Estimated by a model fitted to DFT

[ML-estimated r2SCAN+rVV10] tetragonal V₃B₂(100) deposited on zircon-type TaBO₄(110) (remark: this method failed a lab check: work of separation): work of separation = 2.03 J/m²
[ML-estimated r2SCAN+rVV10] Pm-3m HoRh(111) on P6422 TaSi2(0001): work of separation = 4.02 J/m²
[ML-estimated r2SCAN+rVV10] Fm-3m YB12(110) on Pm-3m NbRh3(110): work of separation = 4.89 J/m²
[ML-estimated r2SCAN+rVV10] hexagonal ScB₂(101̄1) deposited on cubic LaAlO₃(110) (remark: this method failed a lab check: work of separation): work of separation = 1.99 J/m²
[ML-estimated r2SCAN+rVV10] tetragonal Ta₂Si(101) deposited on cubic BaO(100) (remark: this method failed a lab check: work of separation): work of separation = 1.76 J/m²
[ML-estimated r2SCAN+rVV10] orthorhombic Ru₂Si(010) deposited on half-Heusler ThNiSn(110) (remark: this method failed a lab check: work of separation): work of separation = 3.23 J/m²
[ML-estimated r2SCAN+rVV10] P63/mmc Lu(10-10) on I4/mmm NbGa3(112): work of separation = 3.07 J/m²
[ML-estimated r2SCAN+rVV10] tetragonal ZrSiS(001) deposited on tetragonal AlInP₂(001) [zincblende (100)] (remark: this method failed a lab check: work of separation): work of separation = 0.39 J/m²
[ML-estimated r2SCAN+rVV10] Fm-3m LaSe(100) on Cmcm Hf3AlN(001): work of separation = 1.52 J/m²
[ML-estimated r2SCAN+rVV10] fcc Cu(111) deposited on tetragonal Hf₂Si(211): work of separation = 3.48 J/m²
[ML-estimated r2SCAN+rVV10] cubic PrB₆(111) deposited on trigonal MgAl₂C₂(0001) (remark: this method failed a lab check: work of separation): work of separation = 1.63 J/m²
[ML-estimated r2SCAN+rVV10] RuAl(110)/rutile-structured RuO₂(110) interface (remark: this method has passed no lab check, and failed one on pairs that react): work of separation = 3.24 J/m²
[ML-estimated r2SCAN+rVV10] fcc Pd(110) deposited on cubic LaRu₂(110): work of separation = 4.48 J/m²
[ML-estimated r2SCAN+rVV10] antifluorite K₂S(110) deposited on cubic BeSe(100): work of separation = 1.17 J/m²
[ML-estimated r2SCAN+rVV10] tetragonal Zr₃Te(110) deposited on cubic AlP(100) (remark: this method failed a lab check: work of separation): work of separation = 3.45 J/m²
[ML-estimated r2SCAN+rVV10] orthorhombic YGe₃(010) deposited on L12 Ni₃Si(100): work of separation = 4.39 J/m²
[ML-estimated r2SCAN+rVV10] rhombohedral LaCuO₃(112̄0) deposited on cubic MgPd(110): work of separation = 2.81 J/m²
[ML-estimated r2SCAN+rVV10] hexagonal BaAg₅(112̄1) deposited on cubic MgAg(100): work of separation = 1.82 J/m²
[ML-estimated r2SCAN+rVV10] Td-WTe₂(001) deposited on CsCl-type ThTe(110): work of separation = 0.86 J/m²
[ML-estimated r2SCAN+rVV10] monoclinic YTaO₄(010) deposited on orthorhombic Cs₂S₃(110): work of separation = 0.45 J/m²
[ML-estimated r2SCAN+rVV10] L12 NbIr₃(111) deposited on hexagonal Ru(101̄1): work of separation = 5.9 J/m²
[ML-estimated r2SCAN+rVV10] Im-3m W(100) on I-43d Cu15Si4(100): work of separation = 4.54 J/m²
[ML-estimated r2SCAN+rVV10] trigonal Ta₂C(0001) deposited on orthorhombic BaCO₃(001) (remark: this method failed a lab check: work of separation): work of separation = 0.54 J/m²
[ML-estimated r2SCAN+rVV10] rhombohedral Ti₈C₅(011̄5) deposited on orthorhombic SnS(100) (remark: this method failed a lab check: work of separation): work of separation = 2.03 J/m²
[ML-estimated r2SCAN+rVV10] orthorhombic Pd₃S(110) deposited on orthorhombic Rb₂ZnCl₄(010) (remark: this method failed a lab check: work of separation): work of separation = 0.58 J/m²
[ML-estimated r2SCAN+rVV10] Ru(0001)/anti-CdI2-structured Ta₂C(0001) interface (remark: this method has passed no lab check, and failed one on pairs that react): work of separation = 6.14 J/m²
[ML-estimated r2SCAN+rVV10] TiN(001)/TaN-terminated ε-Fe2N-structured Ta₂N(101̄1) interface (remark: this method has passed no lab check, and failed one on pairs that react): work of separation = 1.82 J/m²
[ML-estimated r2SCAN+rVV10] cubic Ir(111) deposited on trigonal MgAl₂C₂(0001) (remark: this method failed a lab check: work of separation): work of separation = 3.1 J/m²
[ML-estimated r2SCAN+rVV10] ε-Cu₁₅Si₄(110) deposited on cubic OsSi(110) (remark: this method failed a lab check: work of separation): work of separation = 3.39 J/m²
[ML-estimated r2SCAN+rVV10] α-MoGe₂(001) deposited on tetragonal TiH₂(101): work of separation = 2.46 J/m²
[ML-estimated r2SCAN+rVV10] hexagonal MoS₂(0001) deposited on rhombohedral ScCl₃(0001): work of separation = 0.22 J/m²
[ML-estimated r2SCAN+rVV10] L10 NbIr(110) deposited on cubic RuAl(110): work of separation = 5.37 J/m²